Surrogate-model predictions

Within ML-predicted HSE06 hybrid DFT, a pair made of Hf-site Sr and Hf-site In in polar orthorhombic HfO2 (Pca2_1, No. 29) (remark: shallow levels aren't counted) is found to have a transition level above valence band (-1/-3) of 1.54 eV.